All values below are estimates from a machine-learned model of what the named method would give, not calculations or measurements. Some random noise has been added.

In this work, the defect-defect binding energy for Se on the O sublattice as a nearest neighbour of substitutional Br on the O site in In2O3 (remark: all defects neutral) at the ML-predicted HSE06 level is -0.2 eV.
Note on Mn occupying one Mo site and substitutional Ta on the Mo site side by side in monolayer MoSe2: pair binding strength (energy by which the neutral pair lies below its separate neutral constituents) with ML-predicted HSE06 is 0.4 eV.
Modelling the Pt-on-In substitution paired with a vacancy on the O sublattice at nearest-neighbour distance in bixbyite In2O3 with ML-predicted HSE06, one finds that the association energy (energy released on pairing, with all species neutral) is -0.17 eV.
The entry for an extra Ti atom between lattice sites trapped at a vacant O site in SnO records the ML-predicted HSE06 defect-pair binding energy (all species neutral, positive for attraction) as 0.4 eV.
Question: For a pair of adjacent defects in monolayer WSe2 comprising P occupying one Se site and a single F atom replacing Se, what is the binding energy (neutral pair relative to its separate neutral parts, positive if bound) in ML-predicted HSE06? Answer: 1.6 eV.
Note on a complex of a single Pt interstitial and Si substituting for O at nearest-neighbour separation in litharge-type SnO: pairing energy (isolated neutral defects minus neutral pair, positive if bound) with ML-predicted HSE06 is 2.2 eV.
The binding energy (separated minus paired, all defects neutral) obtained with ML-predicted HSE06 for rutile SnO2 with interstitial H sitting right next to interstitial N is 2.56 eV.
Note on substitutional Mo on the Be site and C occupying one Be site side by side in BeO (P63mc): binding energy (separated minus paired, all defects neutral) with ML-predicted HSE06 is 0.37 eV.
Here the neutral-pair binding energy (positive when the pair is more stable than its separate neutral parts) for the 1NN complex of an interstitial Ni atom with the N interstitial in fluorite CeO2 is given by ML-predicted HSE06 as about 2.82 eV.
The pair binding energy (energy of the isolated neutral defects minus that of the neutral pair) for Ge occupying one Zn site paired with one As atom in place of a host Ga atom at nearest-neighbour distance in crystalline InGaZnO4, with Ga and Zn ordered in rows, according to ML-predicted HSE06, is 1.1 eV.
Result for HfO2 (Pca21) with an interstitial Sc atom sitting right next to an extra Cu atom between lattice sites, ML-predicted HSE06 level, complex binding energy (sum of the two neutral formation energies minus that of the neutral pair): -0.22 eV.
